# Output of a DFT surrogate

Formula  Symmetry  System  Method  Remark  Result
orthorhombic Na4ZnInAs3  P21212  -  ML-r2SCAN  -  total magnetic moment per atom 0.00 μ_B/atom
tetragonal Rb3Mn2Ag3F14  P-421m  -  ML-r2SCAN+U  -  universal anisotropic index 0.5
Rb2Pd3Se4  Fmmm  at 300 K  ML-r2SCAN+rVV10  -  heat capacity at constant volume (C_v) 1.5 MJ/(m³ K)
tetragonal NbNiPt5  P4/mmm  -  ML-r2SCAN  -  Fermi velocity v_F (rms) 3.6 ×10⁵ m/s
In24Si6Ni2Pt3  R3m  -  ML-r2SCAN  -  ratio of bulk modulus to shear modulus 2.7
orthorhombic NaTbSi  Pnma  -  ML-r2SCAN  -  integrated molar absorption coefficient of the strongest IR band 381 km/mol
rhombohedral BeTiF6  R-3m  -  ML-r2SCAN shifted to the HSE06 gap  -  refractive index for 589 nm light polarised normal to the c axis 1.5
monoclinic Sr2Sn3O8  C2/m  iron-for-strontium substitution (Fe_{Sr})  ML-r2SCAN with HSE06 band edges  further charges may be stable  E_c − ε(0/1−) 0.0 eV
monoclinic Zr5HfNi6BAs5  P21/m  -  ML-r2SCAN  -  E_coh 5.6 eV/atom
tetragonal In2NpF8  I4/mmm  -  ML-r2SCAN  -  mean atomic volume 16 Å3/atom
rhombohedral indium triiodide  R-3c  -  ML-r2SCAN  -  in-plane (ab) hole effective mass 1.4 m_e
rhombohedral Pb2NCl  R-3m  -  ML-r2SCAN  -  ionic part of the relative permittivity 60
tetragonal Ni2Mn9Zn  P4/mmm  -  ML-r2SCAN  -  predicted E_gap with SO coupling 0.0 eV
tetragonal Fr2HgTe2  I4/mmm  -  ML-r2SCAN+rVV10  -  predicted E_gap with SO coupling 1.5 eV
monoclinic Na2CrBiS4  P2/m  -  ML-HSE06  -  predicted minimum vertical gap between the valence and conduction bands 2.2 eV
tetragonal Zr2Co5ZnB2  P4/mbm  -  ML-r2SCAN  -  ε_2 at 633 nm 24